At the ML-HSE06 + spin-orbit coupling level, the GaAs0.3125P0.5Sb0.1875/Al0.25Ga0.75As0.5625Sb0.4375 interface on a (001) GaAs0.5P0.5 substrate (remark: this method failed a lab check) shows a valence band lineup (GaAs0.3125P0.5Sb0.1875 measured from Al0.25Ga0.75As0.5625Sb0.4375) of -0.44 eV.
At the ML-HSE06 + spin-orbit coupling level, the Zn0.4375Mg0.5625S0.6875Te0.3125/AlxGa1−xAs (x = 0.6875) interface on a (110) GaAs substrate (remark: this method failed a lab check) shows a valence band lineup (Zn0.4375Mg0.5625S0.6875Te0.3125 measured from Al0.6875Ga0.3125As) of -0.60 eV.
At the ML-HSE06 + spin-orbit coupling level, In0.625Al0.375As/In0.625Ga0.375As0.8125Sb0.1875 on InAs(001) (remark: this method failed a lab check) shows a valence band lineup (In0.625Al0.375As measured from In0.625Ga0.375As0.8125Sb0.1875) of -0.30 eV.
At the ML-HSE06 + spin-orbit coupling level, the AlxGa1−xAs (x = 0.375)/Si1−xGex (x = 0.6875) interface on a (001) AlAs0.8125Sb0.1875 substrate (remark: this method failed a lab check) shows a valence band lineup (Al0.375Ga0.625As measured from Si0.3125Ge0.6875) of -0.57 eV.
According to ML-HSE06 + spin-orbit coupling, the AlAs/InxGa1−xAs (x = 0.875) interface on a (001) Al0.0625Ga0.9375As0.625Sb0.375 substrate (remark: this method failed a lab check) has a valence band lineup (AlAs measured from In0.875Ga0.125As) of -0.60 eV.
At the ML-HSE06 + spin-orbit coupling level, the AlxGa1−xP (x = 0.6875)/CdS interface on a (001) InP substrate (remark: this method failed a lab check) shows a valence band lineup (Al0.6875Ga0.3125P measured from CdS) of 0.97 eV.
According to ML-HSE06 + spin-orbit coupling, the InxAl1−xSb (x = 0.25)/InAs1−xSbx (x = 0.0625) interface on a (001) CdS0.75Te0.25 substrate (remark: this method failed a lab check) has a valence band lineup (In0.25Al0.75Sb measured from InAs0.9375Sb0.0625) of 0.39 eV.
At the ML-HSE06 + spin-orbit coupling level, the InxAl1−xP (x = 0.125)/AlxGa1−xAs (x = 0.75) interface on a (001) GaAs substrate (remark: this method failed a lab check) shows a valence band lineup (In0.125Al0.875P measured from Al0.75Ga0.25As) of -0.45 eV.
At the ML-HSE06 + spin-orbit coupling level, Si0.0625Ge0.9375/Ge on Si0.25Ge0.75(001) (remark: this method failed a lab check) shows a valence band lineup (Si0.0625Ge0.9375 measured from Ge) of -0.06 eV.
According to ML-HSE06 + spin-orbit coupling, the InxAl1−xN (x = 0.125)/InxGa1−xN (x = 0.125) interface on a (0001) AlN substrate (remark: this method failed a lab check) has a valence band lineup (In0.125Al0.875N measured from In0.125Ga0.875N) of -0.71 eV.
According to ML-HSE06 + spin-orbit coupling, In0.4375Ga0.5625P/In0.0625Al0.3125Ga0.625As0.875P0.125 on Al0.375Ga0.625As(110) (remark: this method failed a lab check) has a valence band lineup (In0.4375Ga0.5625P measured from In0.0625Al0.3125Ga0.625As0.875P0.125) of -0.27 eV.
At the ML-HSE06 + spin-orbit coupling level, the InxGa1−xAs (x = 0.4375)/In0.3125Ga0.6875As0.3125Sb0.6875 interface on a (001) In0.375Al0.625As substrate (remark: this method failed a lab check) shows a valence band lineup (In0.4375Ga0.5625As measured from In0.3125Ga0.6875As0.3125Sb0.6875) of -0.76 eV.
At the ML-HSE06 + spin-orbit coupling level, In0.0625Al0.6875Ga0.25As/Al0.75Ga0.25As on GaP(110) (remark: this method failed a lab check) shows a valence band lineup (In0.0625Al0.6875Ga0.25As measured from Al0.75Ga0.25As) of 0.10 eV.
At the ML-HSE06 + spin-orbit coupling level, the ZnSe/Al0.25Ga0.75As0.9375Sb0.0625 interface on a (001) GaAs substrate (remark: this method failed a lab check) shows a valence band lineup (ZnSe measured from Al0.25Ga0.75As0.9375Sb0.0625) of -0.92 eV.
At the ML-HSE06 + spin-orbit coupling level, the InAs1−xPx (x = 0.6875)/InxAl1−xAs (x = 0.5625) interface on a (001) InP substrate (remark: this method failed a lab check) shows a valence band lineup (InAs0.3125P0.6875 measured from In0.5625Al0.4375As) of -0.02 eV.
At the ML-HSE06 + spin-orbit coupling level, the In0.0625Al0.0625Ga0.875As0.625P0.3125Sb0.0625/Si1−xGex (x = 0.75) interface on a (001) Si substrate (remark: this method failed a lab check) shows a valence band lineup (In0.0625Al0.0625Ga0.875As0.625P0.3125Sb0.0625 measured from Si0.25Ge0.75) of -0.33 eV.
At the ML-HSE06 + spin-orbit coupling level, the InAs/In0.4375Al0.5625As0.6875Sb0.3125 interface on a (001) In0.125Al0.875Sb substrate (remark: this method failed a lab check) shows a valence band lineup (InAs measured from In0.4375Al0.5625As0.6875Sb0.3125) of -0.07 eV.
At the ML-HSE06 + spin-orbit coupling level, the In0.1875Ga0.8125As0.9375Sb0.0625/In0.25Ga0.75P0.5Sb0.5 interface on a (001) GaAs substrate (remark: this method failed a lab check) shows a valence band lineup (In0.1875Ga0.8125As0.9375Sb0.0625 measured from In0.25Ga0.75P0.5Sb0.5) of -0.32 eV.
According to ML-HSE06 + spin-orbit coupling, the InxGa1−xAs (x = 0.3125)/In0.125Ga0.875As0.6875Sb0.3125 interface on a (001) In0.75Al0.25As substrate (remark: this method failed a lab check) has a valence band lineup (In0.3125Ga0.6875As measured from In0.125Ga0.875As0.6875Sb0.3125) of -0.20 eV.
According to ML-HSE06 + spin-orbit coupling, the In0.625Ga0.375As0.8125P0.1875/ZnS1−xTex (x = 0.75) interface on a (110) InP substrate (remark: this method failed a lab check) has a valence band lineup (In0.625Ga0.375As0.8125P0.1875 measured from ZnS0.25Te0.75) of 0.18 eV.
At the ML-HSE06 + spin-orbit coupling level, the ZnS0.375Se0.25Te0.375/AlxGa1−xAs (x = 0.875) interface on a (001) GaAs substrate (remark: this method failed a lab check) shows a valence band lineup (ZnS0.375Se0.25Te0.375 measured from Al0.875Ga0.125As) of -0.02 eV.
At the ML-HSE06 + spin-orbit coupling level, GaAs/AlAs0.6875Sb0.3125 on GaSb(001) (remark: this method failed a lab check) shows a valence band lineup (GaAs measured from AlAs0.6875Sb0.3125) of 0.35 eV.
According to ML-HSE06 + spin-orbit coupling, the InxGa1−xP (x = 0.125)/InxAl1−xAs (x = 0.8125) interface on a (110) In0.555Ga0.445As substrate (remark: this method failed a lab check) has a valence band lineup (In0.125Ga0.875P measured from In0.8125Al0.1875As) of -0.16 eV.
According to ML-HSE06 + spin-orbit coupling, In0.5Al0.1875Ga0.3125As/CdS on GaAs0.0625Sb0.9375(001) (remark: this method failed a lab check) has a valence band lineup (In0.5Al0.1875Ga0.3125As measured from CdS) of 1.22 eV.